A fitted model's guesses for known or invented materials:

| Crystal | Functional | Remark | Work of adhesion (W_ad) [J m-2] |
|---|---|---|---|
| CoZnTe₄ (2L) | ML-r2SCAN+rVV10 | this method failed a lab check | 0.565 |
| ZrOCl (2L) | ML-r2SCAN+rVV10 | this method failed a lab check | 0.230 |
| InOBr (2L) | ML-r2SCAN+rVV10 | this method failed a lab check | 0.214 |
| bilayer LaGeBr | ML-r2SCAN+rVV10 | this method failed a lab check | 0.249 |
| NbTe₄I (2L) | ML-r2SCAN+rVV10 | this method failed a lab check | 0.284 |
| bilayer CoC2N2S2 | ML-r2SCAN+rVV10 | this method failed a lab check | 0.219 |
| YCl₃ (2L) | ML-r2SCAN+rVV10 | this method failed a lab check | 0.149 |
| Ca₃Cu₂O₄I₂ (2L) | ML-r2SCAN+rVV10 | this method failed a lab check | 0.284 |
| VRuS₄ (2L) | ML-r2SCAN+rVV10 | this method failed a lab check | 0.378 |
| TaNiTe₃ (2L) | ML-r2SCAN+rVV10 | this method failed a lab check | 0.351 |
| Hf₅P₂Se₄ (2L) | ML-r2SCAN+rVV10 | this method failed a lab check | 0.386 |
| NbRuHf₄ (2L) | ML-r2SCAN+rVV10 | this method failed a lab check | 0.400 |
| BiSe (2L) | ML-r2SCAN+rVV10 | this method failed a lab check | 0.333 |
| NbNiTe₂ (2L) | ML-r2SCAN+rVV10 | this method failed a lab check | 0.374 |
| bilayer HfNI (group 59) | ML-r2SCAN+rVV10 | this method failed a lab check | 0.277 |
| bilayer SbSe4Br | ML-r2SCAN+rVV10 | this method failed a lab check | 0.267 |
| TaIrSe₄ (2L) | ML-r2SCAN+rVV10 | this method failed a lab check | 0.340 |
| LaSe₃ (2L) | ML-r2SCAN+rVV10 | this method failed a lab check | 0.343 |
| NbMoS₄ (2L) | ML-r2SCAN+rVV10 | this method failed a lab check | 0.379 |
| VSeF₃ (2L) | ML-r2SCAN+rVV10 | this method failed a lab check | 0.273 |
| ScPSe₄ (2L) | ML-r2SCAN+rVV10 | this method failed a lab check | 0.249 |
| BiHBr₂ (2L) | ML-r2SCAN+rVV10 | this method failed a lab check | 0.210 |
| BiSe₂ (2L) | ML-r2SCAN+rVV10 | this method failed a lab check | 0.338 |
| NiTe (2L) | ML-r2SCAN+rVV10 | this method failed a lab check | 0.607 |
| bilayer Ca2CuO2Br2 | ML-r2SCAN+rVV10 | this method failed a lab check | 0.274 |
| MgCl₂O₈ (2L) | ML-r2SCAN+rVV10 | this method failed a lab check | 0.224 |
| bilayer CGeSe | ML-r2SCAN+rVV10 | this method failed a lab check | 0.316 |
| bilayer Hf2PNb2 | ML-r2SCAN+rVV10 | this method failed a lab check | 0.421 |
| bilayer NbPt2Te3 | ML-r2SCAN+rVV10 | this method failed a lab check | 0.396 |
| bilayer Cu3Te2O6Br2 | ML-r2SCAN+rVV10 | this method failed a lab check | 0.272 |
| NiO₂N₂S₂ (2L) | ML-r2SCAN+rVV10 | this method failed a lab check | 0.255 |
| bilayer AuSe | ML-r2SCAN+rVV10 | this method failed a lab check | 0.400 |